These calculated values have been blurred a little, so none is exact

hafnon, HfSiO4, N on O's site by approximate HSE06 → +1/0 charge-state transition energy above the VBM 1.49 eV
wurtzite AlN, nearest-neighbour pair of Be substituting for Al and a single Ti atom replacing Al by approximate HSE06 → transition level for -1/-2 relative to the VBM 5.41 eV
4H-SiC, S in place of one C atom by approximate HSE06 → thermodynamic charge transition level (+2/+1) from the valence band 2.31 eV
alpha-Al2O3 [R-3c], substitutional C on the Al sublattice paired with Zr on the Al site by approximate HSE06 (remark: C_Al–Zr_Al(-3) has rearranged away from the named sites; the host may rearrange around C_Al–Zr_Al(-3); C_Al–Zr_Al(-4) has rearranged away from the named sites; the host may rearrange around C_Al–Zr_Al(-4)) → E(-3/-4) − E_VBM 5.9 eV
wurtzite GaN, one C atom in place of a host Ga atom next to C occupying one Ga site by approximate HSE06 → +2/+1 charge-state transition energy above the VBM 1.91 eV
wurtzite ZnO, substitutional Li on the Zn site immediately neighbouring Na on the Zn sublattice by approximate HSE06 (remark: a level of Li_Zn–Na_Zn(0) may be missing; at or just beyond a band edge in HSE06) → thermodynamic charge transition level (0/-1) from the valence band 0.07 eV
rhombohedral LaAlO3 [R-3c], La vacancy by approximate HSE06 → -2/-3 charge-state transition energy above the VBM 0.86 eV
c-BAs, 1NN complex of one H atom in an interstitial position with an empty As lattice site by approximate HSE06 (remark: v_As–H_i(0) can rearrange into a lower defect; v_As–H_i can rearrange into a lower defect) → ε(+1/0) above the valence band maximum 0.46 eV
beta-Si3N4 [P63/m], vacancy left by a missing N atom paired with the V_Si defect at nearest-neighbour distance by approximate HSE06 → transition level above valence band (+2/+1) 0.27 eV
cubic BN, first-neighbour pair formed by O occupying one N site and a single O atom replacing N by approximate HSE06 → +2/0 level relative to the VBM 3.79 eV
cubic diamond (C), B_C substitutional defect immediately neighbouring an empty C lattice site by approximate HSE06 → 0/-1 ionization level above the VBM 1.91 eV
monoclinic HfO2, single F atom replacing O in the first coordination shell of La on the Hf sublattice by approximate HSE06 → thermodynamic 0/-2 level above the valence band 5.35 eV
monoclinic ZrO2, complex of carbon at an oxygen site and a hydrogen interstitial by approximate HSE06 → position of the +1/-1 level above the VBM 3.05 eV
zinc-blende GaAs [F-43m], C substituting for As with a vacancy on the As sublattice as its nearest neighbour by approximate HSE06 → E(0/-2) − E_VBM 1.09 eV
HfZrO4 [Pc], N_O-V_O complex, an ordered alloy by approximate HSE06 (remark: N_O–v_O(+5) may not be converged; a level of N_O–v_O may be missing) → transition level above valence band (+5/+3) 1.01 eV
bulk 2H-WSe2, substitutional P on the Se site and the P-on-Se substitution on neighbouring sites by approximate HSE06 (remark: P_Se–P_Se(0) has its parts in two layers; P_Se–P_Se(-1) has its parts in two layers) → 0/-1 level relative to the VBM 0.61 eV